A fitted model's guesses for possibly hypothetical materials (not calculations):

formula	space group	system	theory	E_vac − E_VBM [eV]
orthorhombic Ge2O3(103)	Pmn2_1, no. 31	from the bulk band edges	ML-r2SCAN+U	6.21
Al2Zn7Te2S6O2	P-1	(01-1) surface, from the bulk band edges	ML-HSE	6.19